Machine-learning estimates, not calculations

compound & functional & remark & work of separation (WoS) [J m⁻²] \\
\hline
face-centered cubic Pd(111)/tetragonal LaCuOSe(101) interface & surrogate r²SCAN+rVV10 & this method failed a lab check: work of separation & 1.7 \\
R-3m NaRhO2(0001) on P-3m1 Ge2As2Te5(0001) & surrogate r²SCAN+rVV10 & - & 0.7 \\